Surrogate-model predictions

formula, functional, remark, work of separation per unit area [J/m²]
Ca2Sn (001) (Pnma) covered by Mg (10-10) (P6_3/mmc), surrogate r2SCAN+rVV10, this method failed a lab check: work of separation, 1.05
Cs2P3 (001) (Fmmm) covered by Ir (110) (Fm-3m), surrogate r2SCAN+rVV10, this method failed a lab check: work of separation, 0.66
CaZnF4 (001) (I4_1/a) covered by ZrRu (100) (Pm-3m), surrogate r2SCAN+rVV10, this method failed a lab check: work of separation, 2.48
GaAs (100) (F-43m) covered by AlInAs2 (001) (P-4m2) [zincblende (100)], surrogate r2SCAN+rVV10, -, 1.82
Li2CN2 (101) (I4/mmm) covered by MgCl2 (0001) (P-3m1), surrogate r2SCAN+rVV10, -, 0.23
CdP2 (100) (Pna2_1) covered by VRh3 (100) (Pm-3m), surrogate r2SCAN+rVV10, this method failed a lab check: work of separation, 2.66
Fd-3m LuRh2(111) on Fm-3m HfO2(110), surrogate r2SCAN+rVV10, this method failed a lab check: work of separation, 2.19
LaH2 (110) (Fm-3m) covered by W2B (211) (I4/mcm), surrogate r2SCAN+rVV10, -, 2.03
SrTl (110) (Pm-3m) covered by YH2 (110) (Fm-3m), surrogate r2SCAN+rVV10, -, 1.2
MgPSe3 (0001) (R-3) covered by NbB2 (10-11) (P6/mmm), surrogate r2SCAN+rVV10, this method failed a lab check: work of separation, 0.47
SrWO4 (112) (I4_1/a) covered by YNbO4 (010) (C2/c), surrogate r2SCAN+rVV10, -, 1.02
Pm-3n Nb3Ge(110) on P3221 SiO2(10-10), surrogate r2SCAN+rVV10, this method failed a lab check: work of separation, 3.19